Estimated by a model fitted to DFT

bixbyite In2O3, N_i-Se_O pair by ML-estimated HSE06 => binding energy Eb (Se_O^0 + N_i^0 ⇌ (Se_O–N_i)^0, positive means attraction) -0.06 eV
zinc-blende SiGe, In_Ge-Al_Ge pair, alloy with ordered site occupancy by ML-HSE06 => binding energy Eb (EF = Ev + Eg/2, positive means attraction) -0.32 eV
rhombohedral LaAlO3 (R-3c), Li on Al's site next to Mg on Al's site by ML-predicted HSE06 (remark: shallow levels aren't counted) => triple acceptor level (-2/-3) above Ev 1.17 eV
4H-SiC, Ga_C-Be_C pair by ML-HSE06 (remark: shallow levels aren't counted) => acceptor level (0/-1) above Ev 1.35 eV
MgO (No. 225), Ga_Mg-Be_Mg pair by ML-estimated HSE06 => binding energy Eb (neutral pair from neutral constituents, positive means attraction) 0.48 eV
wurtzite ZnO (P63mc), C on O's site next to a vacancy of Zn by estimated HSE06 => binding energy Eb (C_O^0 + V_Zn^-2 ⇌ (C_O–V_Zn)^-2, positive means attraction) 0.4 eV
CaF2 (No. 225), S diffusing interstitially, fluorite-type, 2- charge state by ML-HSE06 => migration barrier 1.58 eV
polar orthorhombic HfO2 (No. 29), Mo_Hf-Br_O pair by estimated HSE06 (remark: shallow levels aren't counted) => transition level (-3/-4) above Ev 5.48 eV
alpha-quartz SiO2, Na_i-F_O pair by estimated HSE06 (remark: shallow levels aren't counted) => transition level (0/-2) above Ev 7.59 eV
alpha-Al2O3 (R-3c), Cl on O's site next to Sr on Al's site by estimated HSE06 => binding energy Eb (Cl_O^+1 + Sr_Al^-1 ⇌ (Cl_O–Sr_Al)^0, positive means attraction) 1.07 eV
InGaZnO4 (No. 10), Pt diffusing interstitially, ordered crystalline, neutral charge state by estimated r2SCAN => migration barrier 1.29 eV
zinc-blende GaAs, Be_i-C_As pair by ML-estimated HSE06 => binding energy Eb (EF = Ev + Eg/2, positive means attraction) 1.09 eV
2H-MoS2 (P63/mmc), Br on S's site next to interstitial H by estimated HSE06 (remark: shallow levels aren't counted) => transition level (+2/0) above Ev 0.5 eV
C (Fd-3m), Be migration by the interstitial mechanism, diamond-cubic, charge +2 by surrogate r2SCAN => migration barrier 1.21 eV
sinoite (Si2N2O), O_i-Sb_Si pair by ML-HSE06 (remark: shallow levels aren't counted) => acceptor level (0/-1) below Ec 4.72 eV
GaN (No. 186), Mn diffusing interstitially, wurtzite, 4+ charge state by estimated HSE06 => migration barrier 2.03 eV
zircon-type HfSiO4, Mn_Hf-La_Hf pair by estimated HSE06 (remark: shallow levels aren't counted) => double donor level (+2/+1) below Ec 7.06 eV
sphalerite (ZnS), Mo_Zn-Ag_Zn pair by surrogate HSE06 (remark: shallow levels aren't counted) => acceptor level (0/-1) above Ev 2.26 eV
CuAu-I ordered InGaAs2 (No. 115), Mn_i-Cl_As pair, alloy with ordered site occupancy by surrogate HSE06 => binding energy Eb (Cl_As^0 + Mn_i^0 ⇌ (Cl_As–Mn_i)^0, positive means attraction) 0.64 eV
α-Ge, Li_i-S_Ge pair by ML-HSE06 => binding energy Eb (neutral pair from neutral constituents, positive means attraction) 0.61 eV
monoclinic ZrO2, Ga_O-Ba_Zr pair by surrogate HSE06 (remark: shallow levels aren't counted) => triple acceptor level (-2/-3) above Ev 3.82 eV
NiSi2 (No. 225), diffusion of the S_Si-V_Si complex, fluorite-type by surrogate r2SCAN => migration barrier 1.55 eV
CdTe (No. 216), diffusion of the S_Te-V_Te complex, zinc-blende, 2- charge state by ML-r2SCAN => migration barrier 1.81 eV
ZnSe (No. 216), diffusion of the Cu_Zn-V_Zn complex, zinc-blende, 3- charge state by ML-estimated HSE06 => migration barrier 1.35 eV